Source of all values: a machine-learned model estimating the named method's output, not calculations or measurements. Some random noise has been added.

The surrogate r2SCAN+rVV10 functional places the impurity-modified work of separation for the interface between Na(110) and SrF2(111) (fluorite structure) containing 7.0 O atoms per square nanometre (remark: this method failed a lab check: a work of adhesion's change between two substrates) at about 0.6 J/m2.
Going by surrogate r2SCAN+rVV10, the relaxed separation work for K(110) bonded to YB6(111) (calcium hexaboride structure) with 2.50 ML of N in between (remark: this method has passed no lab check, and failed one on pairs that react) should be about 1.59 J/m².
The value we adopt for the surrogate r2SCAN work of separation (relaxed, with the impurity staying on whichever surface gives the lower energy) of an interface holding Cl at a coverage of 1/2 ML between Ni(001) and Mg-ended KMgF3(001) (cubic perovskite structure) (remark: not checked against measurements) is 0.1 J/m2.
Q: What is the surrogate r2SCAN+rVV10 work of separation (relaxed, with the impurity staying on whichever surface gives the lower energy) for CrB-type TaB(111) coated with RuAl(110), with N impurities at 4.9e14 cm⁻² at the boundary (remark: this method has passed no lab check, and failed one on pairs that react)? A: about 3.4 J/m².
Modelling the Pt(111)-on-rutile-type IrO2(110) interface carrying O at 8.8 atoms per nm² (remark: not checked against measurements) with surrogate r2SCAN, one finds that the separation energy per unit area (after relaxation, impurity kept on the side that minimizes the energy) is 1.5 J/m2.
As for an interface holding 8.0 atoms of B per square nanometre between In(101) and B-type pentoxide-type Ta2O5(111) (remark: this method failed a lab check: a work of adhesion's change between two substrates), the relaxed work of separation (impurity left on the energetically preferred surface) with surrogate r2SCAN+rVV10 comes out at 0.93 J/m2.
